Learned estimates of DFT results for materials that may not exist:

Compound & Theory & Valence offset (film less substrate) [eV] \\
\hline
Cu$_{2}$HgSiTe$_{4}$(001) on top of silica(110) [I$\bar{4}$2d] & ML-r2SCAN+rVV10 with HSE06 band edges & 4.2 \\
boron subarsenide (0001) on top of rubidium selenide (110) & ML-r2SCAN+rVV10 with HSE06 band edges & 0.4 \\
Pa-3 FeS2(100) on C2/m Ga2O3(100), fit 2 & ML-r2SCAN+rVV10 with HSE06 band edges & 1.4 \\
zinc phosphide (100) on top of vanadium pentoxide (001) & ML-r2SCAN+rVV10 with HSE06 band edges & 2.3 \\
C2/m CuNbO3(110) on Pnnm OsAs2(010) & ML-r2SCAN+rVV10 with HSE06 band edges & -0.5 \\
germanium(110) on top of yttrium scandate (100) & ML-r2SCAN+rVV10 with HSE06 band edges & 3.9 \\
strontium disulfide (112) on top of indium nitride (11$\bar{2}$0), fit 2 & ML-r2SCAN+rVV10 with HSE06 band edges & 0.7 \\
lithium selenide (110) on top of magnesium titanate (0001) & ML-r2SCAN+rVV10 with HSE06 band edges & 2.7 \\
indium phosphide (110) on top of Mg$_{3}$Nb$_{6}$O$_{11}$(10$\bar{1}$0) & ML-r2SCAN+rVV10 with HSE06 band edges & -0.5 \\
6H silicon carbide (10$\bar{1}$0) on top of lithium fluoride (100) & ML-r2SCAN+rVV10 with HSE06 band edges & 4.8 \\
yttrium disilicate (110) on top of iridium trifluoride (11$\bar{2}$0) & ML-r2SCAN+rVV10 with HSE06 band edges & -1.7 \\
magnesium oxide (100) on top of yttrium indium oxide (10$\bar{1}$0) & ML-r2SCAN+rVV10 with HSE06 band edges & 0.1 \\
bismuth oxychloride (001) on top of cubic lanthanum oxide (110) & ML-r2SCAN+rVV10 with HSE06 band edges & -2.5 \\
strontium hafnate (010) on top of tantalum(V) nitride (001) & ML-r2SCAN+rVV10 with HSE06 band edges & -1.7 \\
F-43m InAs(111)A on P63/mmc SrCuAs(0001), fit 2 & ML-r2SCAN+rVV10 with HSE06 band edges & -0.7 \\
KAgO(110) on top of rhombohedral lanthanum aluminate (11$\bar{2}$0) & ML-r2SCAN+rVV10 with HSE06 band edges & 1.2 \\
Sr$_{2}$SnS$_{4}$(010) on top of boron phosphide (110) & ML-r2SCAN+rVV10 with HSE06 band edges & -0.7 \\
magnesium silicon nitride (010) on top of strontium zinc oxide (001) & ML-r2SCAN+rVV10 with HSE06 band edges & 0.6 \\
cadmium chloride (0001) on top of NaInSe$_{2}$(10$\bar{1}$4) & ML-r2SCAN+rVV10 with HSE06 band edges & -3.3 \\
titanium dioxide (101) [P4$_{2}$/mnm] on top of silver gallium selenide (110) & ML-r2SCAN+rVV10 with HSE06 band edges & -2.0 \\
F-43m YPtSb(110) on Pmc21 AlGaN2(100) [wurtzite (11-20)], fit 2 & ML-r2SCAN+rVV10 with HSE06 band edges & 2.7 \\
thorium oxyselenide (001) on top of cubic cadmium selenide (110) & ML-r2SCAN+rVV10 with HSE06 band edges & -0.2 \\
F-43m InP(100) on R-3m B(11-20) & ML-r2SCAN+rVV10 with HSE06 band edges & -1.0 \\
silver phosphate (110) on top of germanium(100) & ML-r2SCAN+rVV10 with HSE06 band edges & -1.6 \\